Learned estimates of DFT results for real and hypothetical materials

crystal & symmetry & functional & elastic constant (C44) [GPa] \\
\hline
La$_{3}$RhFe$_{2}$Sn$_{3}$ & #123 & ML-r2SCAN & 37.2 \\
Li$_{2}$Mn$_{3}$Co$_{9}$Ge$_{3}$Rh$_{3}$ & #139 & ML-r2SCAN & 112.3 \\
SnSN$_{2}$ & #194 & ML-r2SCAN & 23.0 \\
Co$_{12}$HoB$_6$ & R$\bar{3}$m, #166 & ML-r2SCAN & 125.5 \\
Sc4Mg5In & C2/m & ML-r2SCAN & 43.7 \\
KMn$_{2}$FeP$_{4}$O$_{16}$ & #44 & ML-r²SCAN+U and HSE06 & 54.8 \\
CaPr$_{2}$NiO$_{5}$ & #71 & ML-r²SCAN+U & 48.8 \\
Hf$_{3}$Sc$_{10}$Zn$_{13}$Sn & #25 & ML-r2SCAN & 62.1 \\
Ba$_{4}$CaIn$_{5}$Sn & #187 & ML-r2SCAN & 17.2 \\
MgRhGa6 & P4/mmm & ML-r2SCAN & 18.3 \\
Rh$_{3}$Zn$_{2}$Ge$_{2}$ & #166 & ML-r2SCAN & 43.5 \\
Mg$_{6}$GaO$_{8}$ & #225 & ML-r2SCAN & 97.4 \\
Ba2RuSn6 & P-3m1 & ML-r2SCAN & 25.8 \\
LaMo$_{2}$Sn & #63 & ML-r2SCAN & 40.7 \\
AlSn$_{2}$Sb & #122 & ML-r²SCAN+rVV10 & 31.8 \\
ordered Mg$_{2}$In$_{0.5}$Ga$_{2.5}$ & #123 & ML-r2SCAN & 15.5 \\
Ba$_{2}$Au$_{3}$SGa$_{4}$ & #115 & ML-r2SCAN & 28.3 \\
Ba$_{2}$Rh$_{3}$PdAs$_{4}$ & #115 & ML-r2SCAN & 51.4 \\
SrMg$_{2}$Zn$_{2}$ & #139 & ML-r2SCAN & 26.1 \\
Cr$_{2}$Ru & #139 & ML-r2SCAN & 131.4 \\
TiGePd$_{2}$Pt$_{2}$ & #62 & ML-r2SCAN & 74.6 \\
La4Mg3Ga3Co4 & I-42m & ML-r2SCAN & 33.1 \\
TaPdBe$_{4}$ & #12 & ML-r2SCAN & 145.3 \\
BrFeCl(PCl$_{4}$) & #2 & ML-r²SCAN+U & 3.9 \\
SrHg & Pm-3m & ML-r2SCAN & 19.7 \\
WSnBaO6 & #102 & ML-r2SCAN & 50.4 \\
CsNiCl$_{3}$ (caesium nickel chloride) & #221 & ML-r²SCAN+rVV10 & 24.2 \\
C$_{4}$H$_{6}$SrO$_{6}$ & #2 & ML-r²SCAN+rVV10 & 17.9 \\
AgBiGe$_{2}$Se$_{6}$ & #15 & ML-r2SCAN & 12.9 \\
Sc5SiSnSb & #225 & ML-r2SCAN & 39.1 \\
Sc$_{5}$Nb$_{2}$C$_{5}$ & #176 & ML-r2SCAN & 84.8 \\
CaFe$_{4}$InO$_{7}$ & #4 & ML-r²SCAN+U & 43.1 \\